ML-r2SCAN+rVV10 predicts that the (01-12) surface plane of strontium bismuth telluride (SrBi2Te4) (R-3c) (from the bulk band edges) has a valence band maximum below the vacuum level of 5.0 eV.
ML-r2SCAN predicts that the (110) surface plane of indium hafnium tantalum oxide (InHfTaO6) (P42nm) (from the bulk band edges) has a valence band maximum below the vacuum level of 7.8 eV.
ML-HSE06 gives the (001) surface of Ag2NiMnO4 (P2/m) (from the bulk band edges) a valence band maximum below the vacuum level of 5.0 eV.
ML-HSE06 gives the (101) surface plane of barium iron oxide (Ba3Fe2O5) (Immm) (from the bulk band edges) a valence band maximum below the vacuum level of 3.2 eV.